Surrogate-model predictions

According to estimated HSE06, the complex formed by nitrogen in an interstitial position and a beryllium-on-silicon substitution in 4H-SiC (P6_3mc) (remark: shallow levels aren't counted) has a (2+/+) level's depth below the conduction band minimum of 3.01 eV.
At the ML-estimated HSE06 level, the complex formed by an oxygen vacancy and a chlorine-on-oxygen substitution in tetragonal GeO2 (remark: shallow levels aren't counted) shows a (3+/+) level's depth below the conduction band minimum of 1.55 eV.
According to ML-estimated HSE06, the complex formed by a phosphorus-on-oxygen substitution and an aluminum-on-hafnium substitution in monoclinic HfO2 (remark: shallow levels aren't counted) has a (2+/2-) level's depth below the conduction band minimum of 2.68 eV.
At the estimated HSE06 level, the complex formed by an aluminum-on-indium substitution and an aluminum-on-gallium substitution in InGaZnO4 (P2/m) (alloy in an ordered configuration) (remark: shallow levels aren't counted) shows a (+/0) level's depth below the conduction band minimum of 2.89 eV.
According to ML-HSE06, the complex formed by a gallium-on-oxygen substitution and a calcium-on-silicon substitution in quartz (SiO2) (P3_221) (remark: shallow levels aren't counted) has a (-/2-) level's depth below the conduction band minimum of 1.42 eV.
According to ML-estimated HSE06, Al on Zn's site next to Ta on Zn's site in wurtzite ZnO (P63mc) (remark: shallow levels aren't counted) has a (3+/2+) level's depth below the conduction band minimum of 0.76 eV.